ML estimates (not simulated directly).

Compound, Theory, Remark, Formation energy [eV/atom]
amorphous 69.8La₂O₃–18.9Ta₂O₅–11.3TiO₂ (mol%), ML-r2SCAN+rVV10, a learned potential made the glass, -3.6